Estimated by a model fitted to DFT

crystal, case, functional, equilibrium binding energy at the host's own trapped hole's level [eV]
β-Ga2O3, Ca_Ga-Sn_Ga complex, ML-HSE06, -0.07